# A fitted model's guesses (not simulated directly)

ML-r²SCAN and r²SCAN+rVV10 gives K2RbHo3Te6 in P21 an ωLO,max of 174 cm^-1.
ML-DFT-r2SCAN gives BiMg2VO6 in Cmcm an ωLO,max of 974 cm^-1.
ML-r²SCAN+rVV10 and r²SCAN predicts that LiIn2AsTe2 in P-4m2 has an ωLO,max of 344 cm^-1.
ML-DFT-r2SCAN gives K2Li14Hf3O14 in Immm an ωLO,max of 782 cm^-1.
ML-r²SCAN+rVV10 and r²SCAN predicts that Ca4Sb2O in I4/mmm has an ωLO,max of 405 cm^-1.
ML-r²SCAN and r²SCAN+rVV10 gives Ag2MgGeS2Se2 in C2 an ωLO,max of 396 cm^-1.
ML-r²SCAN+rVV10 and r²SCAN gives Ca9Pb3Se10S2 in P21/c an ωLO,max of 288 cm^-1.
ML-DFT-r2SCAN predicts that Ca6Al8Bi2O23 in Pm has an ωLO,max of 829 cm^-1.
ML-DFT-r2SCAN predicts that HfTi2Ni4As4 in I-42m has an ωLO,max of 323 cm^-1.
ML-DFT-r2SCAN gives Sr3Ga4O9 in P4/mmm an ωLO,max of 775 cm^-1.
ML-DFT-r2SCAN gives Sr2WO5 in C2 an ωLO,max of 878 cm^-1.
ML-r²SCAN and r²SCAN+rVV10 predicts that Sr2MgSbAs in Cmc21 has an ωLO,max of 280 cm^-1.
ML-r²SCAN and r²SCAN+rVV10 predicts that KAl4ZnGe4BiTe13 in Cmcm has an ωLO,max of 364 cm^-1.
ML-DFT-r2SCAN gives Ti3GeO8 in P2 an ωLO,max of 853 cm^-1.
ML-r²SCAN and HSE06 predicts that MgZn3Cu2F12 in Cmce has an ωLO,max of 604 cm^-1.
ML-r²SCAN and HSE06 predicts that AgYbF4 in I41/acd has an ωLO,max of 486 cm^-1.
ML-r²SCAN+U and HSE06 predicts that Ag2Ti3Br8 in C2/m has an ωLO,max of 248 cm^-1.
ML-r²SCAN+U and HSE06 predicts that cesium hexafluorovanadate(V) in P-1 has an ωLO,max of 786 cm^-1.
ML-r²SCAN and r²SCAN+rVV10 predicts that CdAlAsSe in R3m has an ωLO,max of 391 cm^-1.
ML-r²SCAN+rVV10 and r²SCAN predicts that KLuSnS4 in P21 has an ωLO,max of 385 cm^-1.
ML-DFT-r2SCAN predicts that Ba3CaTiWO9 in P63mc has an ωLO,max of 820 cm^-1.
ML-DFT-r2SCAN predicts that MgZr2O5 in P212121 has an ωLO,max of 781 cm^-1.
ML-r²SCAN and HSE06 gives Cu2In2O5 in Pna21 an ωLO,max of 662 cm^-1.
ML-r²SCAN+rVV10 and r²SCAN predicts that CsAl(NH2)4 in P4/n has an ωLO,max of 3714 cm^-1.
ML-DFT-r2SCAN gives CuSb5S8 in F-43m an ωLO,max of 307 cm^-1.
ML-r²SCAN+rVV10 and r²SCAN gives Rb2PaI6 in Fm-3m an ωLO,max of 169 cm^-1.
ML-DFT-r2SCAN gives Po3HfO8 in Fdd2 an ωLO,max of 723 cm^-1.
ML-DFT-r2SCAN predicts that Th2N2Se in P-3m1 has an ωLO,max of 582 cm^-1.
ML-DFT-r2SCAN gives Ho4Hf4VHgTeO20 in C2/c an ωLO,max of 824 cm^-1.
ML-DFT-r2SCAN predicts that ordered LiGaSe1.5S0.5 in C2/m has an ωLO,max of 412 cm^-1.
ML-r²SCAN+rVV10 and r²SCAN predicts that Na2GeP2 in Ibam has an ωLO,max of 391 cm^-1.
ML-DFT-r2SCAN gives NaIn5S8 in P21 an ωLO,max of 369 cm^-1.